Machine-learning estimates for known or invented materials (not calculations).

With ML-r2SCAN+U and HSE06, we obtain for Cr2TlF9 [P-3m1, No. 164] a static permittivity of 5.80.

Calculations on Nb0.53Co0.34P0.13 glass with ML-DFT (r2SCAN) (remark: a learned potential made the glass; the modulus is about 15% above a fully relaxed glass's) yield a Young's modulus of 156 GPa.

Calculations on Ti2AlC on top of InGaP2 (001) with ML-DFT (r2SCAN) yield an interface energy of -0.46 J/m².

Calculations on Pt7Cu on top of CdZnTe2 (001) with ML-DFT (r2SCAN) yield an interface energy of 0.52 J/m².

Calculations on In0.9375Al0.0625As0.5625P0.4375/In0.625Al0.375P0.375Sb0.625 on a (001) GaSb substrate with ML-HSE06 + SOC (remark: this method failed a lab check) yield an electron barrier from the first layer into the second of 0.66 eV.

Calculations on C4H2Cl2N4S3 [P2_1/c, No. 14] with ML-r2SCAN+rVV10 yield an energy of formation of 0.10 eV/atom.

Calculations on Hf2InC [P63/mmc] with ML-DFT (r2SCAN) yield a phonon-limited resistivity at 300 K of 12.1 μΩ cm.

With ML-DFT (r2SCAN), we obtain for Sn0.52Si0.26Al0.22Ox glass (remark: a learned potential made the glass) a static dielectric constant of 10.2.

Calculations on RaIn4Se7 [P31] with ML-r2SCAN+rVV10 yield a mean lattice thermal conductivity with one isotope of each element at 300 K by the Boltzmann equation in r2SCAN of 0.46 W/(m K).

Calculations on Ca2Al5V3O12 [Cmmm, No. 65] with ML-DFT (r2SCAN) yield an energy of formation of -2.97 eV/atom.

With ML-DFT (r2SCAN), we obtain for B0.49Co0.46Sr0.05 glass (remark: a learned potential made the glass; the modulus is about 15% above a fully relaxed glass's) a Young's modulus of 188 GPa.

With ML-DFT (r2SCAN), we obtain for Y5BiSe5(0 1 0) surface [C2/m, No. 12] a work function of 3.09 eV.